Rough figures, taken from calculations and perturbed at random

Task: estimate the approximate HSE result for the aluminum-sulfur pair (Al_Hf–S_O) in monoclinic hafnium oxide (P21/c, No. 14) (remark: a level of Al_Hf–S_O may be missing).
Answer: binding energy (positive if they attract) (Al_Hf(-1) + S_O(0) → Al_Hf–S_O(-1)) 1.68 eV

Q: What does approximate HSE give for the fluorine-silicon pair (F_O–Si_Hf) in ordered Hf0.5Zr0.5O2 (Pc, No. 7) (chemically ordered alloy)?
A: The binding energy (positive if they attract) (F_O(+1) + Si_Hf(0) → F_O–Si_Hf(+1)) is 0.31 eV.

Q: What does approximate HSE give for the nitrogen-vacancy pair (N_C–v_C) in 4H-silicon carbide (P63mc, No. 186)?
A: The transition level below conduction band (0/-1) is 1.17 eV.

Task: estimate the approximate HSE result for Ge on Si's site next to N on O's site in alpha-quartz SiO2 (P3221).
Answer: binding energy (positive if they attract) (Fermi level at mid-gap) 0.71 eV

Task: estimate the approximate HSE result for Zn on Si's site next to interstitial Si in diamond cubic Si (Fd-3m) (remark: Zn_Si–Si_i(+1) has rearranged away from the named sites).
Answer: binding energy (positive if they attract) (Zn_Si(-1) + Si_i(+2) → Zn_Si–Si_i(+1)) 4 eV

Task: estimate the approximate HSE result for the magnesium-vacancy pair (Mg_C–v_C) in diamond (carbon).
Answer: transition level above valence band (-1/-2) 3.04 eV

Task: estimate the approximate HSE result for platinum interstitial migration in Al2O3 (alumina) (R-3c, No. 167) (corundum, q = 0) (remark: r2SCAN's barrier changed by +0.32 eV from the smaller supercell to the larger, so it may not be converged in the cell's size).
Answer: migration barrier (in all three dimensions) 1.04 eV

Task: estimate the approximate HSE result for the cadmium-iron pair (Cd_Ga–Fe_Ga) in GaN (gallium nitride).
Answer: transition level above valence band (+1/0) 0.03 eV